Estimates for ideal, clean interfaces

| formula | functional | remark | work of separation [J/m²] |
|---|---|---|---|
| Ir(111) [Fm-3m] on a TaRuSb(110) [F-43m] substrate | ML-predicted r²SCAN+rVV10 | this method failed a lab check: work of separation | 4.4 |
| Nb(110) [Im-3m] on a MgSe2(110) [Pa-3] substrate | ML-predicted r²SCAN+rVV10 | this method failed a lab check: work of separation | 3.4 |
| Sr2Ru3O10(100) [C2/m] on a Rb2S(111) [Fm-3m] substrate | ML-predicted r²SCAN+rVV10 | this method failed a lab check: work of separation | 0.6 |
| CuCrO2(11-20) [R-3m] on an Ag2O3(110) [Fdd2] substrate | ML-predicted r²SCAN+rVV10 | - | 2.1 |